Approximate values from a learned model for known or invented materials.

formula; space group; system; functional; remark; E_form (EF at midgap) [eV]
Cu2BeSiSe4; I-42m, tetragonal; oxygen substitutional on copper (OCu), in the growth environment that most promotes this defect; ML-r2SCAN with HSE06 band edges; further charges may be stable; 2.61